Machine-learning estimates, not calculations

Ta<sub>2</sub>Se<sub>3</sub>(10-1)/TiSi(210) interface by ML-predicted r2SCAN+rVV10 -> interfacial work of separation 0.73 J/m²
Sm(0001)/TmIn<sub>3</sub>(100) interface by ML-predicted r2SCAN+rVV10 -> interfacial work of separation 2.31 J/m²
Al(111)/AgLaOS(001) interface by ML-predicted r2SCAN+rVV10 (remark: this method failed a lab check: work of separation) -> interfacial work of separation 1.63 J/m²
AgMg(110)–MoN-terminated MoN(11−20) (δ-MoN type) interface by ML-predicted r2SCAN+rVV10 (remark: this method has passed no lab check, and failed one on pairs that react) -> interfacial work of separation 2.34 J/m²
Im-3m Li(110) on P63/mcm Zr5Al3C(10-11) by ML-predicted r2SCAN+rVV10 -> interfacial work of separation 1.87 J/m²
Pm-3m Sr3SnO(110) on Pnma BaI2(101) by ML-predicted r2SCAN+rVV10 (remark: this method failed a lab check: work of separation) -> interfacial work of separation 0.71 J/m²
CuAl<sub>2</sub>(101)/ZrSe<sub>2</sub>(0001) interface by ML-predicted r2SCAN+rVV10 (remark: this method failed a lab check: work of separation) -> interfacial work of separation 0.62 J/m²
P4/nmm LaOCl(001) on Pnma CuSbS2(001) by ML-predicted r2SCAN+rVV10 -> interfacial work of separation 0.22 J/m²
Pt(100)/HfGeTe<sub>4</sub>(010) interface by ML-predicted r2SCAN+rVV10 (remark: this method failed a lab check: work of separation) -> interfacial work of separation 1.44 J/m²
P213 FeSi(110) on I4/mmm Ba2ZnN2(110) by ML-predicted r2SCAN+rVV10 -> interfacial work of separation 1.92 J/m²
In(101)/VB(010) interface by ML-predicted r2SCAN+rVV10 -> interfacial work of separation 3.09 J/m²
P63/mmc Nb2AlC(0001) on P4/mmm BaNb4O6(100) by ML-predicted r2SCAN+rVV10 -> interfacial work of separation 3.6 J/m²
PtCoO<sub>2</sub>(0001)/CaAgAs(10-10) interface by ML-predicted r2SCAN+rVV10 (remark: this method failed a lab check: work of separation) -> interfacial work of separation 3.81 J/m²
PtSb(10-10)/LaZn<sub>5</sub>(11-21) interface by ML-predicted r2SCAN+rVV10 -> interfacial work of separation 1.75 J/m²
TaSe<sub>3</sub>(001)/TiNiSn(110) interface by ML-predicted r2SCAN+rVV10 (remark: this method failed a lab check: work of separation) -> interfacial work of separation 1.65 J/m²
fcc Co(110)/HgPo(100) interface by ML-predicted r2SCAN+rVV10 -> interfacial work of separation 2.63 J/m²
NiB(111)/RuB<sub>2</sub>(001) interface by ML-predicted r2SCAN+rVV10 -> interfacial work of separation 3.18 J/m²
BaAu<sub>2</sub>O<sub>4</sub>(110)/CaI<sub>2</sub>(0001) interface by ML-predicted r2SCAN+rVV10 -> interfacial work of separation 0.2 J/m²
RuTe<sub>2</sub>(110)/ZrCoBi(110) interface by ML-predicted r2SCAN+rVV10 -> interfacial work of separation 2.23 J/m²
NbRh<sub>3</sub>(111)/TaB<sub>2</sub>(10-12) interface by ML-predicted r2SCAN+rVV10 -> interfacial work of separation 4.27 J/m²
V<sub>3</sub>B<sub>4</sub>(001)/AgInS<sub>2</sub>(101) interface by ML-predicted r2SCAN+rVV10 (remark: this method failed a lab check: work of separation) -> interfacial work of separation 2.23 J/m²
Ag(001)–B-terminated TiB<sub>2</sub>(0001) (aluminium diboride type) interface by ML-predicted r2SCAN+rVV10 (remark: this method has passed no lab check, and failed one on pairs that react) -> interfacial work of separation 2.82 J/m²
MgNb<sub>2</sub>O<sub>6</sub>(100)/YTaO<sub>4</sub>(001) interface by ML-predicted r2SCAN+rVV10 -> interfacial work of separation 1.2 J/m²
InS(101)/Ba<sub>2</sub>CaWO<sub>6</sub>(101) interface by ML-predicted r2SCAN+rVV10 -> interfacial work of separation 1.2 J/m²
Sr(001)–SiO<sub>2</sub>(101) (α-cristobalite structure) interface by ML-predicted r2SCAN+rVV10 (remark: this method failed a lab check: a work of adhesion's change between two substrates) -> interfacial work of separation 0.31 J/m²
trigonal SiO<sub>2</sub>(10-10)/MgTa<sub>2</sub>O<sub>6</sub>(101) interface by ML-predicted r2SCAN+rVV10 -> interfacial work of separation 2.33 J/m²
VN(100)/FePt(001) interface by ML-predicted r2SCAN+rVV10 -> interfacial work of separation 3.42 J/m²
Nb<sub>3</sub>B<sub>4</sub>(101)/Mg<sub>2</sub>Sn(110) interface by ML-predicted r2SCAN+rVV10 (remark: this method failed a lab check: work of separation) -> interfacial work of separation 2.32 J/m²
P-3m1 SiTe2(10-10) on I-42d CuBS2(101) by ML-predicted r2SCAN+rVV10 (remark: this method failed a lab check: work of separation) -> interfacial work of separation 0.6 J/m²
TbMg(111)/Ti<sub>2</sub>GaC(0001) interface by ML-predicted r2SCAN+rVV10 -> interfacial work of separation 2.9 J/m²
Ti<sub>2</sub>O(0001)/ZrC(100) interface by ML-predicted r2SCAN+rVV10 -> interfacial work of separation 3.62 J/m²
I4/mcm Mo5Si3(101) on Cmcm NbB(010) by ML-predicted r2SCAN+rVV10 -> interfacial work of separation 5.44 J/m²